According to ML-r2SCAN, CaAl2Zn2GaNi (space group P3m1) has a bulk modulus of 75 GPa.
At the ML-r2SCAN+rVV10 level, MnCr(NH3)4O4 (space group I41/amd) shows a bulk modulus of 34 GPa.